Machine-learning estimates, not calculations

Compound & Method & Work of separation (WoS) [J m-2] \\
\hline
P63mc GaN(10-10) on I4/mmm OsAl2(001) & surrogate r²SCAN+rVV10 & 2.66 \\